Properties predicted by machine learning for known or invented materials.

Task: estimate the ML-r²SCAN+rVV10 with HSE06 band edges result for strontium titanate (110) (Pm3̄m) with a chromium aluminum carbide (101̄0) (P6₃/mmc) overlayer (remark: this method failed a lab check).
Answer: electron barrier 0.11 eV